## strontium gallium fluoride (SrGa2F6) [No. 227]
ML-r2SCAN+rVV10 results
estimated Eg: 4.3 eV

## thorium tin lead oxide (Th12SnPb3O32) [No. 123]
ML-r²SCAN results
estimated Eg: 2.0 eV